Estimated by a model fitted to DFT

## h-BN [P63/mmc], Ga on B's site next to La on B's site
ML-estimated HSE06 hybrid DFT results
remark: shallow levels aren't counted
(0/1-) charge transition level above the VBM: 4.78 eV

## GaAs, Nb on the Ga site adjacent to a Ga-on-As antisite
surrogate HSE06 hybrid DFT results
remark: shallow levels aren't counted
(1+/0) charge transition level above the VBM: 0.1 eV

## monoclinic HfO2 [P21/c], Be on Hf's site next to Ca on Hf's site
surrogate HSE06 hybrid DFT results
remark: shallow levels aren't counted
(1-/2-) charge transition level above the VBM: 1.41 eV

## c-In2O3, Zn on the In site adjacent to S on the O site
ML-HSE06 hybrid DFT results
remark: shallow levels aren't counted
(1+/1-) charge transition level above the VBM: 2.07 eV

## rutile TiO2 [P42/mnm], interstitial Cr next to interstitial F
estimated HSE06 hybrid DFT results
remark: shallow levels aren't counted
(1+/0) charge transition level above the VBM: 2.37 eV

## ZnO, native O interstitial adjacent to As on the O site
surrogate HSE06 hybrid DFT results
remark: shallow levels aren't counted
(3+/1+) charge transition level above the VBM: 0.77 eV

## cubic C [Fd-3m], interstitial Li atom adjacent to an interstitial Be atom
surrogate HSE06 hybrid DFT results
remark: shallow levels aren't counted
(1+/0) charge transition level above the VBM: 4.08 eV

## monoclinic ZrO2, interstitial vanadium atom adjacent to Ca on the Zr site
ML-estimated HSE06 hybrid DFT results
remark: shallow levels aren't counted
(1+/0) charge transition level above the VBM: 2.77 eV

## ZrSiO4 [I41/amd], Y on Si's site next to interstitial C
estimated HSE06 hybrid DFT results
remark: shallow levels aren't counted
(3+/1+) charge transition level above the VBM: 3.08 eV

## CdTe, Re on the Cd site adjacent to Mg on the Cd site
ML-predicted HSE06 hybrid DFT results
remark: shallow levels aren't counted
(1+/0) charge transition level above the VBM: 1.26 eV

## β-Ga2O3, W on the Ga site adjacent to Mg on the Ga site
surrogate HSE06 hybrid DFT results
remark: shallow levels aren't counted
(0/1-) charge transition level above the VBM: 3.98 eV

## alpha-Al2O3 [R-3c], Fe on the Al site adjacent to Be on the Al site
ML-HSE06 hybrid DFT results
remark: shallow levels aren't counted
(2-/3-) charge transition level above the VBM: 7.97 eV

## tetragonal HfSiO4 [I41/amd], Ti on the Hf site adjacent to Mo on the Si site
ML-HSE06 hybrid DFT results
remark: shallow levels aren't counted
(2-/3-) charge transition level above the VBM: 6.52 eV

## cubic Y2O3, O vacancy adjacent to K on the Y site
ML-estimated HSE06 hybrid DFT results
remark: shallow levels aren't counted
(0/1-) charge transition level above the VBM: 3.85 eV

## wurtzite AlN [P63mc], Ge on Al's site next to Si on N's site
estimated HSE06 hybrid DFT results
remark: shallow levels aren't counted
(1+/0) charge transition level above the VBM: 1.77 eV

## AlAs, As vacancy adjacent to Nb on the Al site
estimated HSE06 hybrid DFT results
remark: shallow levels aren't counted
(3+/2+) charge transition level above the VBM: 0.1 eV